formula & space group & system & theory & remark & result \\
\hline
FrZn3O2 & #164 & - & ML-DFT (r2SCAN) & - & formation energy with spin-orbit coupling -1.1 eV/atom \\
Ca4Mn3Ru3O18 & P6/mmm & - & ML-r²SCAN+U & - & reflectance (550 nm) 27 % \\
HfSe & P-6m2 & - & ML-DFT (r2SCAN) & - & interband ε2 (0.75 eV) 17 \\
MnZn3 & Fm-3m & - & ML-DFT (r2SCAN) & - & daylight through a 10 nm film 24 % \\
P2Te2O9 & #9 & H at an interstitial site (H_i), in the growth regime where the defect forms most readily & ML-r²SCAN with HSE06 band edges & further charges may be stable & formation energy with Fermi level at valence band top (charge 0) 2.1 eV \\
Mg2Zn17Ag17Bi2 & #65 & - & ML-DFT (r2SCAN) & - & reflectance (450 nm) 72 % \\
La3Y2Ga2S3F15 & P-1 & - & ML-r²SCAN+rVV10 & - & elastic constant (C44) 41 GPa \\
Mn3VZnNiW3O15 & #13 & - & ML-r²SCAN+U & - & isochoric specific heat at 298 K 0.40 J/(g K) \\
Au2SbP2 & C2/m & - & ML-DFT (r2SCAN) & - & interband ε2 (0.75 eV) 12 \\
Mg3Zn4In2 & #164 & - & ML-DFT (r2SCAN) & - & reflectance (633 nm) 83 % \\
C17H17NO & P21 & - & ML-r²SCAN+rVV10 shifted to the HSE06 gap & - & predicted onset above band gap 0.05 eV \\
CaPdTeO6 & #149 & temperature: 300 K & ML-DFT (r2SCAN) & - & median lifetime (heat carriers) 14 ps \\